Pt5Ga3 on 3C-SiC(110) by ML-r²SCAN with HSE06 band edges (remark: this method failed a lab check) -> electron barrier 0.67 eV
cubic K₂LiAlH₆ by ML-r2SCAN -> mean lattice thermal conductivity with one isotope of each element at 300 K by the Boltzmann equation in r2SCAN 7.6 W/(m K)
Mn2FeAsO6 [P21/c], neutral O vacancy, O-rich by ML-r2SCAN -> defect formation energy 3.58 eV
Tm₂MnGe₄O₁₂ [Cmme] by ML-r²SCAN+U -> energy of formation -2.55 eV per atom
Sn-Pt-Ir metallic glass (27 at.% Pt and 26 at.% Ir, balance Sn) by ML-r2SCAN (remark: a learned potential made the glass; the modulus is about 15% above a fully relaxed glass's) -> Young's modulus 89 GPa
Ti₅Mn₃GaCo₆ [Imm2] by ML-r2SCAN -> shear modulus 94 GPa
In0.375Ga0.625As0.125Sb0.875/In0.3125Ga0.6875As on GaAs(001) by ML-HSE06 with spin–orbit coupling (remark: this method failed a lab check) -> electron barrier from the first layer into the second -0.22 eV
BaMg₂Ga₂N₄ [Cm] by ML-r2SCAN -> hole mass 1.62 m_e
DyH2I [R-3m], (10-11) surface by ML-r2SCAN -> surface energy 0.40 J/m²
Sc(0001) on ZrO2(001) (baddeleyite structure) by ML-r²SCAN+rVV10 with HSE06 band edges -> electron barrier 0.72 eV
Ag₂HgNbS₄ [I-42m] by ML-HSE06 -> predicted band gap 0.00 eV
Pd (001) in contact with HfN (110) (rock salt structure) by ML-r²SCAN+rVV10 (remark: this method failed a lab check) -> work of separation 4.21 J/m²
CuTe/Si (111) by ML-r2SCAN -> interface energy 0.31 J/m²
KCe₂S₆ [Immm] by ML-r2SCAN -> mean linear thermal expansion at 300 K 18.3 ppm/K
two-layer NbRhTe₄ slab by ML-r²SCAN+rVV10 (remark: this method failed a lab check) -> work of separation 0.367 J/m²
Na₃CuFe₂O₆ [C2/m] by ML-r²SCAN+U -> energy of formation -1.59 eV per atom